Calculated results with some random noise added

With approximate HSE06, we obtain for a Cu interstitial defect (Cu_i) in monoclinic hafnium dioxide (P2_1/c, monoclinic) a (+2/+1) thermodynamic transition level above the valence band edge of 2.77 eV. Calculations on a N–vacancy defect pair (N_O–V_Al) in sapphire (aluminium oxide) with approximate HSE06 (remark: N_O–v_Al(-4) may not be converged; N_O–v_Al can rearrange into a lower defect) yield a (-3/-4) thermodynamic transition level above the valence band edge of 4.01 eV. Calculations on a Be–C defect pair (Be_B–C_N) in h-boron nitride (P6_3/mmc, hexagonal) with approximate HSE06 yield a (+1/0) thermodynamic transition level above the valence band edge of 0.14 eV. Calculations on a N substitutional on O (N_O) in B4 zinc(II) oxide with approximate HSE06 (remark: the host may rearrange around N_O(+3)) yield a (+3/0) thermodynamic transition level above the valence band edge of 0.41 eV. Calculations on N on O's site next to Y on Ge's site in alpha-quartz GeO2 (P3121) with approximate HSE06 (remark: N_O–Y_Ge(+3) can rearrange into a lower defect; N_O–Y_Ge(+3) may not be converged; N_O–Y_Ge can rearrange into a lower defect; the host may rearrange around N_O–Y_Ge(+2); a lower state of N_O–Y_Ge(+3) may be missing) yield a (+3/+2) thermodynamic transition level above the valence band edge of 0.97 eV. Calculations on a C–Li defect pair (C_Si–Li_i) in α-quartz silicon dioxide (P3_221, trigonal) with approximate HSE06 (remark: C_Si–Li_i can rearrange into a lower defect) yield a (0/-1) thermodynamic transition level above the valence band edge of 6.24 eV. With approximate HSE06, we obtain for a N–N defect pair (N_O–N_O) in cubic yttrium(III) oxide (Ia-3, cubic) a (+1/-2) thermodynamic transition level above the valence band edge of 3.41 eV. Calculations on Se at a substitutional site (Se_Si) in diamond cubic silicon with approximate HSE06 yield a (+1/0) thermodynamic transition level above the valence band edge of 1.23 eV. With approximate HSE06, we obtain for a F–O defect pair (F_i–O_i) in 4H-silicon carbide (P6_3mc, hexagonal) a (+1/-1) thermodynamic transition level above the valence band edge of 1.24 eV. With approximate HSE06, we obtain for N on C's site next to interstitial H in C (Fd-3m) a (+1/0) thermodynamic transition level above the valence band edge of 0.49 eV. With approximate HSE06, we obtain for a Fe–F defect pair (Fe_Ga–F_i) in wurtzite gallium(III) nitride (P6_3mc, hexagonal) (remark: Fe_Ga–F_i can rearrange into a lower defect) a (0/-1) thermodynamic transition level above the valence band edge of 0.43 eV. Calculations on a vacancy–vacancy defect pair (V_Cd–V_Cd) in sphalerite-type cadmium telluride with approximate HSE06 (remark: v_Cd–v_Cd(0) can rearrange into a lower defect; the host may rearrange around v_Cd–v_Cd(0); v_Cd–v_Cd can rearrange into a lower defect) yield a (0/-2) thermodynamic transition level above the valence band edge of 0.45 eV. Calculations on a Ga substitutional on Mg (Ga_Mg) in rock-salt magnesia with approximate HSE06 yield a (+1/-1) thermodynamic transition level above the valence band edge of 5.77 eV. Calculations on O on F's site next to interstitial F in CaF2 (Fm-3m) with approximate HSE06 (remark: O_F–F_i(-2) is lower with its parts further apart) yield a (-1/-2) thermodynamic transition level above the valence band edge of 5.25 eV. With approximate HSE06, we obtain for a Ca–Ti defect pair (Ca_Zr–Ti_Zr) in monoclinic zirconium oxide (remark: the host may rearrange around Ca_Zr–Ti_Zr(+1); a lower state of Ca_Zr–Ti_Zr(+1) may be missing; the host may rearrange around Ca_Zr–Ti_Zr(0)) a (+1/0) thermodynamic transition level above the valence band edge of 1.19 eV. With approximate HSE06, we obtain for a La–vacancy defect pair (La_Sr–V_Sr) in tetragonal strontium titanium oxide (remark: sensitive to the host's soft mode; the perfect host can distort, which the reference lacks; La_Sr–v_Sr(+1) has rearranged away from the named sites; the host may rearrange around La_Sr–v_Sr(+1)) a (+1/-1) thermodynamic transition level above the valence band edge of 0.33 eV. Calculations on an Al–F defect pair (Al_Sn–F_O) in rutile stannic oxide with approximate HSE06 yield a (+1/0) thermodynamic transition level above the valence band edge of 0.22 eV. Calculations on a Mg–O defect pair (Mg_Si–O_i) in β-silicon nitride with approximate HSE06 (remark: Mg_Si–O_i can rearrange into a lower defect) yield a (-1/-2) thermodynamic transition level above the valence band edge of 1.06 eV. Calculations on a vacancy of Hf next to interstitial H in HfZrO4 (Pc) (an ordered alloy) with approximate HSE06 (remark: the host may rearrange around v_Hf–H_i(+1); the host may rearrange around v_Hf–H_i(0)) yield a (+1/0) thermodynamic transition level above the valence band edge of 1.57 eV. With approximate HSE06, we obtain for a Zn–H defect pair (Zn_Ga–H_i) in monoclinic IGZO (P2/m, monoclinic) (alloy with ordered site occupancy) a (+1/0) thermodynamic transition level above the valence band edge of -0.28 eV. With approximate HSE06, we obtain for a F–vacancy defect pair (F_O–V_Zr) in zircon-type ZrSiO4 (remark: the host may rearrange around F_O–v_Zr(+2); a lower state of F_O–v_Zr(+2) may be missing; the host may rearrange around F_O–v_Zr(+1)) a (+2/+1) thermodynamic transition level above the valence band edge of 0.93 eV. With approximate HSE06, we obtain for a Ge–N defect pair (Ge_La–N_O) in hexagonal lanthanum(III) oxide a (+2/0) thermodynamic transition level above the valence band edge of 2.64 eV. With approximate HSE06, we obtain for a vacancy–H defect pair (V_Ti–H_i) in anatase titania (remark: the host may rearrange around v_Ti–H_i(+1)) a (+1/-3) thermodynamic transition level above the valence band edge of 2.14 eV. Calculations on a Cl–Si defect pair (Cl_O–Si_Ga) in beta-gallia (C2/m, monoclinic) with approximate HSE06 (remark: at or just beyond a band edge in HSE06) yield a (+2/0) thermodynamic transition level above the valence band edge of 4.46 eV. With approximate HSE06, we obtain for a vacancy–vacancy defect pair (V_S–V_S) in sphalerite (zinc(II) sulfide) a (+2/0) thermodynamic transition level above the valence band edge of 1.46 eV. Calculations on a Cl–vacancy defect pair (Cl_Se–V_W) in 2H-tungsten diselenide (P6_3/mmc, hexagonal) with approximate HSE06 yield a (-1/-2) thermodynamic transition level above the valence band edge of 1.22 eV. Calculations on an As substitutional on In (As_In) in ZB indium(III) phosphide with approximate HSE06 yield a (+1/0) thermodynamic transition level above the valence band edge of 1.5 eV. Calculations on a C–Sc defect pair (C_N–Sc_Al) in w-aluminum nitride with approximate HSE06 yield a (0/-1) thermodynamic transition level above the valence band edge of 2.31 eV.